None of the values below was calculated or measured; each is a machine-learned estimate of what the named method would yield. Some random noise has been added.

Checked the ML-estimated DFT-r2SCAN relaxed adhesion energy (work per area to split the interface, minimized over which surface keeps the impurity) for an interface holding oxygen at an areal density of 11.4 nm^-2 between silver(111) and iridium oxide (110) (remark: not checked against measurements) and got about 2.2 J/m².
ML-estimated r2SCAN+rVV10 predicts the relaxed work of separation for the platinum(001)/lithium tantalate (10-10) interface after the addition of a sheet density of 8.5e14 nitrogen atoms per cm² (remark: this method failed a lab check: a work of adhesion's change between two substrates) to be 0.27 J/m².
If ML-estimated DFT-r2SCAN is used for the antimony(0001)-on-lanthanum oxide (0001) interface carrying 13.3 atoms of sulfur per square nanometre (remark: not checked against measurements), the resulting relaxed interfacial work of separation is 0.0 J/m².
The interfacial work of separation for rhodium(111) deposited over boron at a coverage of 0.76 ML on α-cristobalite-type silica(111) (remark: this method failed a lab check: a work of adhesion's change between two substrates), according to ML-estimated r2SCAN+rVV10, is 1.6 J/m².
With ML-estimated r2SCAN+rVV10, the interfacial work of separation (both surfaces relaxed, impurity retained by the one that binds it more strongly) for the AgMg(110)/iridium oxide (100) interface with 4.7 hydrogen atoms per square nanometre (remark: this method has passed no lab check, and failed one on pairs that react) is 3.34 J/m².
Using ML-estimated DFT-r2SCAN, we find that the work of adhesion (energy per area to part the interface into relaxed surfaces, leaving the impurity where the energy is lower) for the barium(110)/molybdenum monocarbide (10-10) interface after the addition of oxygen at 2.00 monolayer coverage (remark: not checked against measurements) is 0.5 J/m².
If you need the work of separation (relaxed, with the impurity staying on whichever surface gives the lower energy) for the interface between indium(101) and lanthanum gallate (120) containing 8.8e14 atoms/cm² of carbon (remark: not checked against measurements), ML-estimated DFT-r2SCAN gives 0.4 J/m².
